Surrogate-model predictions for possibly hypothetical materials (not first-principles results).

According to ML-r²SCAN with HSE06 band edges, ScH2 on Ge(001) (remark: this method failed a lab check) has an electron barrier of 0.4 eV.
According to ML-r²SCAN with HSE06 band edges, the Ni₃Sb/Ge(111) interface (remark: this method failed a lab check) has an electron barrier of 0.6 eV.
At the ML-r²SCAN with HSE06 band edges level, the TiIr₃/BAs(001) interface (remark: this method failed a lab check) shows an electron barrier of 1.3 eV.
At the ML-r²SCAN with HSE06 band edges level, the La₂Sn₅/GaN(0001) interface (remark: this method failed a lab check) shows an electron barrier of 0.9 eV.